Surrogate-model predictions

We ran ML-estimated r²SCAN+rVV10 on the hexagonal Nb3S4(11-20)/trigonal silicon ditelluride (0001) interface and found that its work of separation per unit area is 0.57 J m⁻². We ran ML-estimated r²SCAN+rVV10 on the orthorhombic hafnium monosilicide (110)/bcc niobium(110) interface and found that its work of separation per unit area is 3.69 J m⁻².